## SrCaMn2Sn6Ge2Se16 [P-1]
ML-r2SCAN+rVV10 results
formation enthalpy: -0.72 eV/atom

## SrLiAgSnTe4 [I-4], neutral Ag vacancy, Ag-rich
ML-r2SCAN+rVV10 results
formation enthalpy: 0.45 eV

## Pt2GeO6 [C2/m]
ML-r2SCAN+rVV10 results
hole effective mass mh*: 2.55 mₑ

## TaMo4S10 [P1], (101) facet
ML-r2SCAN+rVV10 results
γ_surf: 0.82 J m-2

## GaHfTaN4 [P41]
ML-r2SCAN results
formation enthalpy: -1.19 eV/atom

## BaCuAlP2 [Cmme]
ML-r2SCAN results
estimated band gap: 0.50 eV

## melt-quenched amorphous Hf-Sn-Si-O (cation ratio Hf:Sn:Si = 54:37:9)
ML-r2SCAN+rVV10 results
remark: a learned potential made the glass
ΔE_form: -2.89 eV/atom

## Bi2Co4S9 [P63]
ML-r2SCAN+rVV10 results
mean κ_lat at 300 K with no phonon–isotope scattering (r2SCAN phonon BTE): 4.5 W m-1 K-1

## Ag3AsS3 (11-20) [R3c] with a Mg2Si (110) [Fm-3m] overlayer
ML-r2SCAN+rVV10 results
remark: this method failed a lab check
W_sep: 1.28 J m-2

## VNCl4 [P-1]
ML-r2SCAN+U+rVV10 results
hole effective mass mh*: 6.4 mₑ

## Nb2CrCo3 [R-3m]
ML-r2SCAN results
intrinsic resistivity at 300 K: 73 μΩ cm

## VNi2Ga/In2AsP (001) interface
ML-r2SCAN with HSE06 band edges results
remark: this method failed a lab check
Schottky barrier Φn: -0.13 eV

## Ta6CuCo6 [P4]
ML-r2SCAN results
ħω_p: 2.21 eV

## SrGe4O9 [P321], migration of the Sr interstitial, ion charge: 2, path: the easiest
ML-r2SCAN on a learned potential's paths results
migration barrier: 0.99 eV

## La4Zn3Si [P4/mmm], (110) facet
ML-r2SCAN+rVV10 results
work function φ: 3.13 eV

## sodium ditellurite (Na2Te2O5) [C2/c]
ML-r2SCAN results
estimated band gap: 3.35 eV

## Mg2TaGa8Pt2W7 [I4/mcm], (112) facet
an ML model of the study of adsorption in HSE06 (starting from r2SCAN's structures) results
F adsorption energy (HSE06): -1.80 eV

## melt-quenched amorphous silicon tantalum magnesium titanium oxide (Si0.46Ta0.4Mg0.08Ti0.06O2.12)
ML-HSE06 results
remark: a learned potential made the glass
estimated band gap including tail states: 4.75 eV

## La4BiCu2Si3HBr [Pm]
ML-r2SCAN results
estimated band gap: 0.00 eV

## Ti2CCl2/1L-WSSe (Se side down) junction
ML-r2SCAN+rVV10 results
work of separation without relaxation: 0.29 J m-2

## Mn3Cu [Pm-3n], (221) surface
ML-PBEsol results
γ_surf: 2.80 J m-2

## Ca3NiCu2 [Pnma]
ML-r2SCAN results
modulus of rigidity: 19.1 GPa

## Na2HgGeSe4 [I-42m]
ML-HSE06 results
estimated band gap: 1.76 eV

## Li6Ca2MgCd8O14 [C2/c]
ML-r2SCAN results
bulk elastic modulus: 118 GPa

## BiSn on amorphous SiO2
ML-r2SCAN results
remark: a learned potential made the glass; this method failed a lab check
effective work function (EWF): 4.11 eV

## UInO4 [C2/c]
ML-r2SCAN results
bulk elastic modulus: 159 GPa

## GaP3N6 [P1]
ML-r2SCAN+rVV10 results
hole effective mass mh*: 1.99 mₑ

## Sr2YNdCu2O7 [Pmmm]
ML-r2SCAN+U results
remark: 4f levels left out
estimated band gap: 1.08 eV

## melt-quenched amorphous lanthanum strontium tellurium oxide (La0.51Sr0.28Te0.21O1.465)
ML-r2SCAN+rVV10 results
remark: a learned potential made the glass
volumetric mass density: 5.58 g/cm^3

## Ti3Ir on amorphous Al2O3 with 4.5 O/nm² between them
ML-r2SCAN results
remark: a learned potential made the glass; this method failed a lab check
effective work function (EWF): 3.84 eV

## Sr2YAu4Zn3 [P-4m2]
ML-r2SCAN results
ħω_p: 3.83 eV

## RhTe2/1L-InSe junction
ML-r2SCAN+rVV10 with HSE06 band edges results
remark: this method failed a lab check
Schottky barrier Φn: 0.86 eV